Neural-network predictions for known or invented materials:

When tetragonal Pd4Ag2Hf3Y6 (space group P4/mbm, No. 127) is calculated with ML-r2SCAN, the bare Drude plasma energy is 2.30 eV.
We ran ML-r2SCAN on trigonal Al2CaSi2O8 (space group P-3c1, No. 165) (absolute temperature 300 K) and found that its frequency at which the normalised accumulated lattice thermal conductivity reaches 50% is 89.4 cm^-1.